Properties predicted by machine learning for real and hypothetical materials (not calculations).

ML-r2SCAN predicts that a (10-10)-oriented IrPt3Sn4 surface (P-3m1, trigonal) has a work function φ of 4.45 eV.
ML-r2SCAN+rVV10 predicts that the (10-12) surface of Cs2Li (P-3m1) has a work function φ of 1.99 eV.
ML-r2SCAN gives a (001)-oriented MgGa4Al surface (C2/m, monoclinic) a work function φ of 4.15 eV.
ML-r2SCAN+rVV10 gives a (100)-oriented BiPtO4 surface (Pbcn, orthorhombic) a work function φ of 5.42 eV.
ML-r2SCAN+rVV10 predicts that the (10-12) surface of SiNbGa (P63/mmc) has a work function φ of 4.43 eV.
ML-r2SCAN+rVV10 predicts that a (11-2)-oriented Au7Ni3 surface (C2/m, monoclinic) has a work function φ of 5.15 eV.
ML-r2SCAN gives the (10-12) surface of CoP (P63/mmc) a work function φ of 5.11 eV.
ML-r2SCAN predicts that a (001)-oriented YFe7Si16Ni7Sn surface (P2_1, monoclinic) has a work function φ of 4.52 eV.
ML-r2SCAN predicts that a (104)-oriented Cr5W3 surface (P4/mmm, tetragonal) has a work function φ of 4.80 eV.
ML-r2SCAN+rVV10 gives a (11-20)-oriented Sc2PdSb2 surface (R3m, rhombohedral) a work function φ of 4.17 eV.
ML-r2SCAN predicts that the (112) surface of Ta5Nb3 (I4/mcm) has a work function φ of 3.88 eV.
ML-r2SCAN+rVV10 predicts that a (011)-oriented Li2RhSi3 surface (Fddd, orthorhombic) has a work function φ of 3.85 eV.